## LaLuO3/BiInO3 on PrScO3(001)
an ML model of a dielectric-dependent hybrid+SOC results
remark: this method failed a lab check
CBO (BiInO3 relative to LaLuO3): -2.71 eV

## VGe2 deposited on Si(111)
ML-r2SCAN results
energy per unit interface area: 1.09 J m⁻²